# ML estimates for real and hypothetical materials

Compound  Space group  Method  Mean electron effective mass [electron masses]
(NH$_{4}$)$_{2}$S$_{2}$O$_{8}$  P2$_{1}$/c, no. 14  ML-r2SCAN+rVV10  1.29
KHSeO$_{5}$·H$_{2}$O  C2/c, no. 15  ML-r2SCAN+rVV10  0.67
DySnF5  Cmmm  ML-DFT (r2SCAN)  0.78
Li$_{6}$BP(PO$_{4}$)$_{2}$  Pm, no. 6  ML-r2SCAN+rVV10  0.83